Estimates, from a fitted model

For each compound: ML-estimated formation enthalpy per atom [eV/atom]; ML-estimated thermal conductivity λ [W/(m K)]; ML-estimated Debye temperature [kelvin]; ML-estimated volume per atom [Å³]
Ta2Ca2S4O15: -2.3, 2.05, 350, 13.24
YCoC: -0.42, 9.1, 410, 15.12
LiIn5Te8: -0.50, 1.22, 160, 34.0
GaOs: -0.13, 40.4, 340, 13.88
Rh8Ir: 0.01, 132, 470, 13.78
HfI2: -0.9, 2.77, 150, 31.4
K2GaAgCO5 (Imma): -1.7, 1.35, 310, 14.69
Mg7Pt: -0.27, 41.0, 320, 20.9